Estimated by a model fitted to DFT

## Pnnm Pd2B(010) on P21/m MoTe2(001)
surrogate r2SCAN+rVV10 results
work of separation: 1.1 J/m²

## γ′-Cu<sub>3</sub>Al(100)/orthorhombic NiGe(001) stack
surrogate r2SCAN+rVV10 results
work of separation: 2.6 J/m²

## α-Ga(111)/face-centered cubic Ag(100) stack
surrogate r2SCAN+rVV10 results
work of separation: 1.9 J/m²

## P63/mcm Hf5Si3(10-10) on Pm-3m SrTl(110)
surrogate r2SCAN+rVV10 results
work of separation: 2.2 J/m²